crystal  symmetry  system  functional  remark  result
Ag2GeTe2Se  Cmc21  F interstitial defect (F_i)  an ML model of the study of a defect (r2SCAN+rVV10, against HSE06's band edges)  further charges may be stable  E_form (mid-gap Fermi level, growth conditions favoring the defect) 0.7 eV
PbLaAgTeSe2  Cmcm  Zr on La's site, in the growth that favours it most  ML-r2SCAN+rVV10 with HSE06 band edges  further charges may be stable  E_form (EF at midgap) 1.1 eV